Rough figures, taken from calculations and perturbed at random

* orthorhombic HfO2 (space group Pca21, #29), interstitial Na diffusion, polar orthorhombic, q=+1: approximate r²SCAN (remark: 2 of the search's elastic bands or relaxations gave no result, which could hide a lower path) E_mig along [0 0 1] 1.85 eV